Surrogate-model predictions

monoclinic HfO₂ (P2₁/c, #14), Sc_Hf-B_Hf associate
functional: ML-estimated DFT-HSE06
remark: shallow levels aren't counted
(2-/0) level relative to the valence band maximum: 1.33 eV

theta-Al₂O₃, Na_Al-Ga_O associate
functional: surrogate DFT-HSE06
remark: shallow levels aren't counted
(+/3+) level relative to the valence band maximum: 2.07 eV

monoclinic ZrO2 (P21/c), Cl on O's site next to interstitial K
functional: ML-estimated DFT-HSE06
remark: shallow levels aren't counted
(+/2+) level relative to the valence band maximum: 4.69 eV

wurtzite AlN (P63mc), La on Al's site next to O on N's site
functional: ML-estimated DFT-HSE06
remark: shallow levels aren't counted
(-/+) level relative to the valence band maximum: 4.9 eV

wurtzite GaN (P63mc), Ag on Ga's site next to S on N's site
functional: surrogate DFT-HSE06
remark: shallow levels aren't counted
acceptor ionization energy (-/0): 1.15 eV

α-quartz SiO₂ (P3₂21, #154), Re_Si-Mg_Si associate
functional: ML-predicted DFT-HSE06
remark: shallow levels aren't counted
acceptor ionization energy (-/0): 3.39 eV

diamond cubic Si, Mnᵢ-Te_Si associate
functional: estimated DFT-HSE06
remark: shallow levels aren't counted
(0/+) level relative to the valence band maximum: 1.13 eV

4H-SiC, Clᵢ-V_Si associate
functional: ML-predicted DFT-HSE06
remark: shallow levels aren't counted
(3-/2-) level relative to the valence band maximum: 2.92 eV